A fitted model's guesses

Task: estimate the ML-r2SCAN+rVV10 with HSE06 band edges result for Ba₂ZrO₄(001) covered by NbAs(001) (remark: this method failed a lab check).
Answer: ΦBn 0.40 eV

Q: What does ML-r2SCAN+U give for Yb₂CoRuO₆ (P-1)?
A: The bulk elastic modulus is 177 GPa.

Q: What does ML-r2SCAN give for calcium in rhodium at 500 K?
A: The Gibbs free energy of grain boundary segregation is -1.25 eV.

Task: estimate the ML-r2SCAN+rVV10 result for amorphous Y77Sr16Hf7 oxide (remark: a learned potential made the glass).
Answer: Young's modulus 100 GPa

Task: estimate the ML-r2SCAN result for LaIr₂ deposited on InGaP₂(110).
Answer: interfacial energy per unit area (γ_int) -0.01 J/m^2

Q: What does ML-r2SCAN+rVV10 give for Ta₂B(101)/Mg(0001) (remark: this method failed a lab check)?
A: The ideal work of separation is 2.55 J/m^2.

Task: estimate the ML-r2SCAN result for TaNbRu₂ (I4/mmm).
Answer: resistivity ρ at 300 K 38.4 uOhm cm

Q: What does ML-r2SCAN give for Nb₅Ta₄Zn (P4/mmm)?
A: The Drude plasma energy ħΩ_p is 5.89 eV.

Q: What does ML-r2SCAN give for the (010) surface of CoGeTe (Pbca) (from the bulk band edges)?
A: The ionization potential is 5.09 eV.

Q: What does ML-r2SCAN with HSE06 band edges give for Yb₃Ge₅ deposited on BP(001) (remark: this method failed a lab check)?
A: The ΦBn is 0.90 eV.

Task: estimate the ML-HSE06 result for Sr₂AlSbTe₅ (Cmc2₁).
Answer: estimated band gap 1.49 eV

Q: What does ML-r2SCAN give for CdAg4Au3 (C2/m)?
A: The Drude plasma energy ħΩ_p is 7.91 eV.

Task: estimate the ML-r2SCAN+rVV10 with HSE06 band edges result for I4/mcm Mo5Si3(110) on C2/m Al2O3(100) (remark: this method failed a lab check).
Answer: ΦBn 2.36 eV

Q: What does ML-r2SCAN+rVV10 with HSE06 band edges give for Ta₃N₅(110) deposited on K₂UO₄(001)?
A: The valence-band edge of Ta₃N₅ above that of K₂UO₄ is 1.70 eV.

Task: estimate the ML-r2SCAN result for HfV on amorphous ZrO2 (remark: a learned potential made the glass).
Answer: rigid work of separation 4.37 J/m^2

Q: What does ML-r2SCAN give for CaHf₂N₂ (R-3m)?
A: The average linear thermal expansion coefficient at room temperature is 7.1 ppm/°C.

Task: estimate the ML-PBEsol result for Sc₄ZrN₂ (10-11) (P3m1).
Answer: specific surface energy 1.52 J/m^2

Q: What does an ML model of a dielectric-dependent hybrid + spin-orbit coupling give for NaSbO3/LaScO3 on SrTiO3(001) (remark: this method failed a lab check)?
A: The conduction-band edge of LaScO₃ above that of NaSbO₃ is 3.70 eV.

Q: What does ML-r2SCAN give for Sr4B2O7 (P21/c)?
A: The effective mass of holes is 7.2 mₑ.

Q: What does ML-r2SCAN give for Au2Sn2Ga3 (C2/m)?
A: The bulk elastic modulus is 71 GPa.

Q: What does ML-HSE06 give for Ba₂Pb₂YCu₃S₈ (P222₁)?
A: The estimated band gap is 1.68 eV.

Task: estimate the ML-r2SCAN+rVV10 result for amorphous Zr₀.₆₃Ti₀.₂₁Nb₀.₁₆O₂.₀₈ (remark: a learned potential made the glass).
Answer: Young's modulus 128 GPa

Q: What does ML-HSE06 + spin-orbit coupling give for the MgSe₀.₈₁₂₅S₀.₁₈₇₅/Al₀.₅In₀.₅As interface, (001) orientation, at the in-plane lattice constant of In₀.₁₂₅Ga₀.₈₇₅Sb (remark: this method failed a lab check)?
A: The valence-band edge of MgS₀.₁₈₇₅Se₀.₈₁₂₅ above that of In₀.₅Al₀.₅As is -1.61 eV.

Q: What does an ML model of the study of adsorption in HSE06+D4 (starting from r2SCAN's structures) give for ZrRh₃Al₂ (11-20) (P-3m1)?
A: The energy of adsorption of sulfur from D4-corrected HSE06 is -2.55 eV.